Estimates, from a fitted model

Columns: ML-estimated elastic stiffness c_33 [GPa]; ML-estimated average atomic volume [Å³/atom]; ML-estimated linear coefficient of thermal expansion [ppm/K]; ML-estimated enthalpy of formation ΔH_f [eV per atom]; ML-estimated volume modulus [GPa]
NbSb = 207, 20.7, 8.6, -0.38, 132
LiSH0.6K0.4 = 29.3, 18.10, 26.3, -1.12, 19.4
Zn2Ge0.99Si0.01O4 = 216, 13.36, 0.8, -1.93, 118
Tb0.99Y0.01 = 73, 32.2, 10.2, -0.07, 39.0
Zn0.6Mn2.4O4 = 222, 10.66, 8.8, -2.01, 177
Mg3Al8MnSi6 = 157, 17.03, 14.4, -0.12, 83
VKH2O4 = 42.8, 12.73, 28.2, -1.87, 26.8
Fe2YB2C = 266, 10.98, 9.1, -0.45, 178
VHoS4 = 114, 21.7, 10.0, -1.41, 61
Mg13B6N12H8 = 138, 11.70, 9.7, -0.90, 67
InTaS4 = 79, 21.7, 10.7, -0.90, 42.9
Cr0.95Hf0.05B2 = 354, 7.91, 9.4, -0.43, 234
Tb0.5Y4.5Si3 = 126, 24.3, 11.0, -0.82, 75
Co2Ge9N14 = 357, 11.87, 5.6, -0.22, 183
NiKBr3 = 41.7, 27.5, 30.3, -1.24, 19.5
Eu2O2(CN2) = 171, 14.29, 8.7, -2.09, 104
MnO21Si6Sr8 = 152, 14.30, 9.8, -3.29, 101
Sr(HO)2 = 35.5, 11.96, 14.1, -2.01, 31.8
Ti0.6Zr0.4O2 = 323, 11.06, 7.1, -3.46, 170
Cs6AlSbAs6Sn3 = 43.8, 36.8, 22.7, -0.55, 20.5
Sb3Mo5 = 295, 18.30, 9.0, -0.07, 160
Mn2TiDy4O10 = 244, 12.41, 8.6, -3.35, 159
SrZn2F6 = 94, 13.81, 12.6, -3.17, 69
Mg0.029Hf0.029Al0.942As0.06N0.94 = 313, 11.25, 4.0, -1.55, 183